Task: estimate the ML-r²SCAN result for Mg3Hf2TiPt6 (space group I4/mmm).
Answer: ρ_calc 13.8 g/cm3

Q: What does ML-r²SCAN give for CaZn4S5 (space group Pca21) (at 300 K)?
A: The C_V is 1.78 MJ/(m³ K).

Q: What does ML-r²SCAN give for Cu2GeTeS2 (space group Imm2)?
A: The energy separation ΔE to the next valence band is 0.149 eV.

Task: estimate the ML-r²SCAN+rVV10 shifted to the HSE06 gap result for TlCaTeI (space group R3m).
Answer: n(E ⊥ c) at 589 nm 2.65

Q: What does ML-r²SCAN give for Zr2Pd2Sn (space group P4/mbm)?
A: The perceptual lightness L* is 79.5.

Task: estimate the ML-r²SCAN result for Cu3SeS3Cl (space group R3m).
Answer: largest squared electromechanical coupling coefficient for thickness vibration 0.34 %

Task: estimate the ML-r²SCAN result for Y2Rh4AuAs3 (space group P-4m2).
Answer: minimum unscreened plasma energy over polarizations 2.79 eV

Q: What does ML-r²SCAN+rVV10 give for ordered Mg0.25Cd1.75BeBi2 (space group P2/m)?
A: The largest principal value of ω_p is 2.52 eV.